ML estimates for materials that may not exist (not simulated directly):

ML-r²SCAN+rVV10 with HSE06 band edges run on strontium sulfide (Fm3̄m, no. 225), Sr vacancy (V_Sr), under the most favorable growth conditions for the defect (remark: further charges may be stable) finished: formation energy for E_F in the middle of the band gap = 1.55 eV
ML-DFT (r2SCAN) run on Sr₃Au₃Ga₂ (Cmcm, no. 63) finished: Drude plasma frequency = 2.81 eV
ML-r²SCAN+rVV10 with HSE06 band edges run on Pm-3m SmRh(110) on I-42m Cu2HgAlS4(110) (remark: this method failed a lab check; 4f levels left out) finished: electron injection barrier = 0.28 eV
ML-r²SCAN+rVV10 run on KHoZnSe3 (C2/c), at 300 K finished: κ_L (isotopically pure) = 1.35 W/mK